Properties predicted by machine learning for possibly hypothetical materials

ML-r²SCAN+rVV10 with HSE06 band edges gives the SiGe(110)/Ba3P14(10-1) interface a valence offset (film less substrate) of 1.49 eV.